SrCoO$_{2}$(10$\bar{1}$1) (R$\bar{3}$m, no. 166), from the bulk band edges | ML-r²SCAN | VBM depth below vacuum 3.02 eV
PAuGa$_{2}$O$_{4}$(11$\bar{2}$0) (P$\bar{6}$m2, no. 187), from the bulk band edges | ML-HSE06 | VBM depth below vacuum 5.41 eV
BaMg(CO$_{3}$)$_{2}$(01$\bar{1}$2) (R$\bar{3}$, no. 148), from the bulk band edges | ML-HSE06 | VBM depth below vacuum 8.00 eV
LuAlS$_{3}$(110) (Imma, no. 74), from the bulk band edges | ML-r²SCAN | VBM depth below vacuum 6.44 eV
Gd$_{2}$Cr$_{2}$Bi$_{4}$O$_{15}$(001) (P4/mmm, no. 123), from the bulk band edges | ML-HSE06 | VBM depth below vacuum 6.85 eV
BaGa(BO$_{3}$)H$_{2}$(12$\bar{3}$0) (P6$_{3}$/m, no. 176), from the bulk band edges | ML-HSE06 | VBM depth below vacuum 7.02 eV
CaLaCuSe$_{2}$S(130) (Cmcm, no. 63), from the bulk band edges | ML-r²SCAN | VBM depth below vacuum 4.40 eV
Pb$_{2}$Nb$_{2}$O$_{7}$(001) (P2$_{1}$, no. 4), from the bulk band edges | ML-r²SCAN | VBM depth below vacuum 5.63 eV
Ni3Mo2O8(TeO3) (P-1), (100) surface, from the bulk band edges | ML-r2SCAN+U | VBM depth below vacuum 6.81 eV
Hf$_{16}$Zr$_{7}$Ge$_{8}$MoO$_{64}$(101) (P$\bar{4}$2m, no. 111), from the bulk band edges | ML-HSE06 | VBM depth below vacuum 6.34 eV
BiSeCl(100) (Pnma, no. 62), from the bulk band edges | ML-r2SCAN+rVV10 | VBM depth below vacuum 6.35 eV
GeB4O8 (C2), (101) surface, from the bulk band edges | ML-r²SCAN | VBM depth below vacuum 8.50 eV
TlCl$_{4}$(001) (P2$_{1}$/c, no. 14), from the bulk band edges | ML-HSE06 | VBM depth below vacuum 8.61 eV
MnSnF$_{4}$(001) (P$\bar{1}$, no. 2), from the bulk band edges | ML-HSE06 | VBM depth below vacuum 6.21 eV
BiCa$_{2}$VO$_{6}$(010) (P$\bar{1}$, no. 2), from the bulk band edges | ML-HSE06 | VBM depth below vacuum 6.89 eV
RbMgCl$_{3}$(21$\bar{3}$0) (P6$_{3}$/mmc, no. 194), from the bulk band edges | ML-r2SCAN+U | VBM depth below vacuum 7.64 eV
CrCaSO$_{2}$F$_{6}$(10$\bar{1}$) (P2$_{1}$/c, no. 14), from the bulk band edges | ML-r²SCAN | VBM depth below vacuum 5.98 eV
Ag2Ba(NO3)4 (P-1), (011) surface, from the bulk band edges | ML-HSE06 | VBM depth below vacuum 7.67 eV
H$_{3}$BS$_{3}$(001) (C2/c, no. 15), from the bulk band edges | ML-HSE06 | VBM depth below vacuum 6.55 eV
C$_{14}$H$_{10}$O$_{6}$U(111) (C2/m, no. 12), from the bulk band edges | ML-HSE06 | VBM depth below vacuum 7.29 eV
Sr$_{2}$PF(210) (Fd$\bar{3}$m, no. 227), from the bulk band edges | ML-HSE06 | VBM depth below vacuum 3.25 eV
AlN(010) (Pbam, no. 55), from the bulk band edges | ML-HSE06 | VBM depth below vacuum 6.48 eV
chalcopyrite MgSnP$_{2}$(101), from the bulk band edges | ML-r²SCAN | VBM depth below vacuum 4.89 eV
Li$_{3}$Ga$_{3}$SiTe$_{4}$Se$_{4}$(010) (P2, no. 3), from the bulk band edges | ML-HSE06 | VBM depth below vacuum 6.09 eV
BiSbTe$_{3}$(101) (Pnma, no. 62), from the bulk band edges | ML-r2SCAN+rVV10 | VBM depth below vacuum 5.08 eV
CoMgF5 (C2/c), (11-2) surface, from the bulk band edges | ML-r2SCAN+U | VBM depth below vacuum 9.59 eV
C$_{16}$H$_{14}$OS(010) (Pc, no. 7), from the bulk band edges | ML-r2SCAN+U | VBM depth below vacuum 5.07 eV
BiAlTeO$_{6}$(0001) (P312, no. 149), from the bulk band edges | ML-HSE06 | VBM depth below vacuum 5.72 eV
K$_{3}$MgPaMnF$_{14}$($\bar{1}$11) (P1, no. 1), from the bulk band edges | ML-HSE06 | VBM depth below vacuum 9.94 eV
Cu2CdGeSe4 (I-42m), (001) surface, from the bulk band edges | ML-r2SCAN+rVV10 | VBM depth below vacuum 4.85 eV
Ba$_{3}$BPS$_{7}$(102) (Pnma, no. 62), from the bulk band edges | ML-HSE06 | VBM depth below vacuum 5.44 eV
Bi6SnTe10 (R-3m), (0001) surface, from the bulk band edges | ML-HSE06 | VBM depth below vacuum 5.21 eV